Estimated by a model fitted to DFT

{"compound": "Nb3Al2C (110) (P4132)/ScNi2 (100) (Fd-3m)", "method": "estimated r2SCAN+rVV10", "ideal work of separation (W_sep) [J/m^2]": 4.11}
{"compound": "P-62m Yb3Si5(10-11) on P213 PdGa(110)", "method": "estimated r2SCAN+rVV10", "ideal work of separation (W_sep) [J/m^2]": 2.47}
{"compound": "Hf2Te (100) (C2/m)/ZrTe (11-20) (P-6m2)", "method": "estimated r2SCAN+rVV10", "ideal work of separation (W_sep) [J/m^2]": 1.43}
{"compound": "Pt2Si (101) (I4/mmm)/TaSe3 (10-1) (P21/m)", "method": "estimated r2SCAN+rVV10", "ideal work of separation (W_sep) [J/m^2]": 0.71}
{"compound": "Pm-3m PbTiO3(110) on Pnma NdScO3(100)", "method": "estimated r2SCAN+rVV10", "ideal work of separation (W_sep) [J/m^2]": 2.79}
{"compound": "TaIr3 (110) (Pm-3m)/As2Te3 (001) (C2/m)", "method": "estimated r2SCAN+rVV10", "remark": "this method failed a lab check: work of separation", "ideal work of separation (W_sep) [J/m^2]": 3.12}
{"compound": "C2/m Ni3Sn4(001) on P4/mmm MnPd(001)", "method": "estimated r2SCAN+rVV10", "ideal work of separation (W_sep) [J/m^2]": 3.53}
{"compound": "NbSi2 (0001) (P6222)/Ni3N (11-21) (P6322)", "method": "estimated r2SCAN+rVV10", "ideal work of separation (W_sep) [J/m^2]": 4.17}
{"compound": "Sr2TiO4 (001) (K2NiF4 type)/Sc (0001) interface", "method": "estimated r2SCAN+rVV10", "remark": "this method failed a lab check: a work of adhesion's change between two substrates", "separation work [J/m^2]": 1.75}
{"compound": "CoSi2 (111) (Fm-3m)/Mn2Au (001) (I4/mmm)", "method": "estimated r2SCAN+rVV10", "ideal work of separation (W_sep) [J/m^2]": 3.33}
{"compound": "Pm-3n Nb3Ge(100) on Fm-3m InTe(111)", "method": "estimated r2SCAN+rVV10", "ideal work of separation (W_sep) [J/m^2]": 2.49}
{"compound": "La(111) on BaO-ended BaTiO3(001) (cubic perovskite structure)", "method": "estimated r2SCAN+rVV10", "remark": "this method failed a lab check: a work of adhesion's change between two substrates", "separation work [J/m^2]": 0.99}